Sc₃RuC₄/4H-SiC (0001) stack by ML-r2SCAN with HSE06 band edges (remark: this method failed a lab check) => Schottky barrier height for electrons 1.36 eV
PdCu on InGaP2(110) by ML-r2SCAN with HSE06 band edges (remark: this method failed a lab check) => Schottky barrier height for electrons 0.88 eV
TiZn₃/Ge (110) stack by ML-r2SCAN with HSE06 band edges (remark: this method failed a lab check) => Schottky barrier height for electrons 0.47 eV
YTe/α-Ga₂O₃ (0001) stack by ML-r2SCAN with HSE06 band edges (remark: this method failed a lab check) => Schottky barrier height for electrons 0.21 eV
Pd5In3 on SiGe(110) by ML-r2SCAN with HSE06 band edges (remark: this method failed a lab check) => Schottky barrier height for electrons 0.75 eV
AuIn2 on AlGaN2(0001) by ML-r2SCAN with HSE06 band edges (remark: this method failed a lab check) => Schottky barrier height for electrons 1.41 eV
ErSb on H-terminated diamond(111) by ML-r2SCAN with HSE06 band edges (remark: this method failed a lab check; 4f levels left out) => Schottky barrier height for electrons 3.98 eV
HfGa3 on α-Ga2O3(11-20) by ML-r2SCAN with HSE06 band edges (remark: this method failed a lab check) => Schottky barrier height for electrons 0.25 eV